A fitted model's guesses for known or invented materials (not simulated directly):

ML-r²SCAN run on Al2F6GaPd6 (space group Immm, #71) finished: volume-normalised absorption cross-section of a small spherical particle in water over 700–1350 nm = 6.6 μm²/μm³
ML-r²SCAN run on La2Mg3Rh2 (space group C2/m, #12) finished: volume-normalised absorption cross-section of a small spherical particle in water over 700–1350 nm = 5.6 μm²/μm³
ML-r²SCAN run on Gd3In18Pt10Sn6Y (space group Cm, #8) finished: volume-normalised absorption cross-section of a small spherical particle in water over 700–1350 nm = 4.3 μm²/μm³
ML-r²SCAN run on ordered La6Mg0.7Zn0.3 (space group I4/mmm, #139) finished: volume-normalised absorption cross-section of a small spherical particle in water over 700–1350 nm = 3.2 μm²/μm³